palladium on In₂AsP(001) by ML-r²SCAN → interface energy -1.5 J/m²
ErPt₃ on gallium nitride (0001̄) by ML-r²SCAN → interface energy 1.2 J/m²
NbH2 on SiGe(110) by ML-r²SCAN → interface energy 1.0 J/m²
Hf5Sn3 on Si(110), with segregated Ca by ML-r²SCAN → interface energy 0.1 J/m²
molybdenum on cadmium telluride (110) by ML-r²SCAN → interface energy 1.5 J/m²
palladium ditelluride on β-Ga₂O₃(2̄01) by ML-r²SCAN → interface energy 1.3 J/m²
ScCo on β-Ga2O3(100) by ML-r²SCAN → interface energy -3.3 J/m²
barium monogermanide on AlGaAs₂(001) by ML-r²SCAN → interface energy -0.4 J/m²
Hf₂Ni on silicon(110), with segregated Ga by ML-r²SCAN → interface energy 0.0 J/m²
VSi2 on AlGaN2(10-10) by ML-r²SCAN → interface energy 2.1 J/m²
Lu3Si5 on InGaP2(110) by ML-r²SCAN → interface energy -0.1 J/m²
Nb3Au on O-terminated diamond(110) by ML-r²SCAN → interface energy -3.0 J/m²
tungsten digermanide on 6H-SiC(0001̄) by ML-r²SCAN → interface energy 2.1 J/m²
V2Ga5 on GaAs(001) by ML-r²SCAN → interface energy 1.1 J/m²
nickel disilicide on Ga₂AsSb(001) by ML-r²SCAN → interface energy 0.8 J/m²
TaPt3 on SiGe(110) by ML-r²SCAN → interface energy 0.4 J/m²